These calculated values have been blurred a little, so none is exact

{"compound": "beta-Si3N4", "space_group": "P63/m", "system": "complex of a Ge atom occupying a Si site and Mg in place of one Si atom", "method": "approximate HSE06", "remark": "Ge_Si–Mg_Si(-2) is lower with its parts further apart; Ge_Si–Mg_Si(-4) has rearranged away from the named sites; some electrons of Ge_Si–Mg_Si(-4) may be the host's own; Ge_Si–Mg_Si(-4) may not be converged", "transition level below conduction band (-2/-4) [eV]": 0.28}
{"compound": "baddeleyite-type HfO2", "system": "C_O-Nb_Hf pair", "method": "approximate HSE06", "energy of the +2/-1 transition below the conduction band bottom [eV]": 2.61}
{"compound": "BN", "space_group": "F-43m", "system": "single Mg atom replacing B paired with one C atom in place of a host B atom at nearest-neighbour distance", "method": "approximate HSE06", "charge transition level (0/-2) below the conduction band minimum [eV]": 0.68}
{"compound": "α-quartz SiO2", "space_group": "P3221", "system": "C on the Si sublattice in the first coordination shell of Zr occupying one Si site", "method": "approximate HSE06", "remark": "C_Si–Zr_Si(-2) has rearranged away from the named sites; the host may rearrange around C_Si–Zr_Si(-2)", "-1/-2 transition level relative to the CBM (downward) [eV]": 1.05}
{"compound": "monoclinic Ga2O3", "system": "V_Ga defect in the first coordination shell of the Hf-on-Ga substitution", "method": "approximate HSE06", "remark": "the host may rearrange around Hf_Ga–v_Ga(+1); Hf_Ga–v_Ga can rearrange into a lower defect", "CBM-referenced depth of ε(+1/0) [eV]": 3.32}
{"compound": "zinc-blende ZnTe", "system": "Al_Zn substitution", "method": "approximate HSE06", "remark": "at or just beyond a band edge in HSE06", "E_C − ε(+1/-1) [eV]": 0.33}
{"compound": "α-Al2O3", "system": "C on O's site next to Ti on Al's site", "method": "approximate HSE06", "remark": "C_O–Ti_Al(+7) may not be converged; C_O–Ti_Al(+5) may not be converged; the host may rearrange around C_O–Ti_Al(+7)", "ε(+7/+5) measured down from the conduction band edge [eV]": 7.53}
{"compound": "orthorhombic Si2N2O", "system": "Si vacancy", "method": "approximate HSE06", "remark": "the host may rearrange around v_Si(-2); v_Si can rearrange into a lower defect", "0/-2 thermodynamic level below the CBM [eV]": 3.92}